Estimated by a model fitted to DFT

Within ML-estimated r2SCAN+rVV10, Cmcm VB(010) on I-42d CuGaS2(110) (remark: this method failed a lab check: work of separation) is found to have a work of separation of 2.6 J/m².
Within ML-estimated r2SCAN+rVV10, tetragonal Mo<sub>2</sub>B(101)/cubic ZrRh<sub>3</sub>(100) is found to have a work of separation of 5.44 J/m².
fcc Th(100)/rhombohedral BaTiF<sub>6</sub>(11-20) was studied in ML-estimated r2SCAN+rVV10 (remark: this method failed a lab check: work of separation), where its work of separation equals 1.01 J/m².
Within ML-estimated r2SCAN+rVV10, P63/mmc Co(10-11) on R-3m PdCoO2(0001) is found to have a work of separation of 4.66 J/m².